Surrogate-model predictions

- Imm2 Cu2GeTe3(101) on I4/mcm Ni2B(110): estimated r2SCAN+rVV10 work of separation 2.91 J/m²
- MoGe2 (101) covered by TiTe2 (0001): estimated r2SCAN+rVV10 work of separation 0.95 J/m²
- Cd (0001)–LaPO4 (001) (monazite type) interface: estimated r2SCAN+rVV10 (remark: this method failed a lab check: a work of adhesion's change between two substrates) work of separation 0.43 J/m²
- Fm-3m InTe(111) on I-42d CuAlS2(110): estimated r2SCAN+rVV10 (remark: this method failed a lab check: work of separation) work of separation 0.61 J/m²
- BiI3 (01-12) covered by Pd4Se (110): estimated r2SCAN+rVV10 (remark: this method failed a lab check: work of separation) work of separation 1.49 J/m²
- Re (0001)–Sc-terminated ScB2 (11−21) (aluminium diboride type) interface: estimated r2SCAN+rVV10 (remark: this method has passed no lab check, and failed one on pairs that react) work of separation 2.97 J/m²
- ScS (100) covered by HfSi (210): estimated r2SCAN+rVV10 work of separation 1.7 J/m²
- VIr3 (110) covered by Au (111): estimated r2SCAN+rVV10 work of separation 3.26 J/m²
- SrNbO3 (101) covered by NbIr3 (100): estimated r2SCAN+rVV10 work of separation 4.01 J/m²
- Zr (10-11) covered by PrH2 (111): estimated r2SCAN+rVV10 work of separation 2.06 J/m²
- ZrGeO4 (001) covered by TaO2 (110): estimated r2SCAN+rVV10 (remark: this method failed a lab check: work of separation) work of separation 1.23 J/m²
- Tl2PtCl6 (111) covered by PtTe2 (0001): estimated r2SCAN+rVV10 (remark: this method failed a lab check: work of separation) work of separation 0.38 J/m²
- NbBO4 (100) covered by Zr3Te (101): estimated r2SCAN+rVV10 (remark: this method failed a lab check: work of separation) work of separation 2.01 J/m²
- Pm-3m TiRu(110) on P63/mmc NiAs(10-10): estimated r2SCAN+rVV10 work of separation 3.31 J/m²
- PtSb (10-11) covered by ZrPtGe (001): estimated r2SCAN+rVV10 work of separation 2.88 J/m²
- KLaO2 (10-14) covered by Nb5Ge3 (110): estimated r2SCAN+rVV10 (remark: this method failed a lab check: work of separation) work of separation 1.43 J/m²